Estimated by a model fitted to DFT

[surrogate HSE06] monoclinic HfO2 (P21/c), As on O's site next to Mn on Hf's site: pairing energy for As_{O} (q = -1) + Mn_{Hf} (q = -3) ⇌ (As_{O}–Mn_{Hf}) (q = -4) (positive means attraction) = -0.17 eV
[ML-predicted HSE06] θ-Al2O3 (C2/m), W on Al's site next to interstitial Cu: pairing energy for W_{Al} (q = +2) + Cu_{i} (q = +2) ⇌ (W_{Al}–Cu_{i}) (q = +4) (positive means attraction) = -1.37 eV
[surrogate HSE06] 4H-SiC, diffusion of the Sn_{Si}-V_{Si} complex, singly negative: migration barrier = 4.01 eV